# Predictions of a model fitted to DFT for materials that may not exist

Compound, Symmetry, Case, Method, Remark, Transition level ε(0/-1) measured from the VBM [eV]
ScAlN2, Pmc21, N vacancy, ML-DD-RSH-CAM, further charges may be stable, 3.79
cubic MgO2, Pa-3, interstitial hydrogen atom (H_i), ML-HSE06, further charges may be stable, 2.07
AgBe2GaO4, I-42m, interstitial H, ML-HSE06, further charges may be stable, 2.87
orthorhombic Ru2Si3, -, gallium dopant on a silicon site (Ga_Si), ML-DD-RSH-CAM, further charges may be stable, 0.00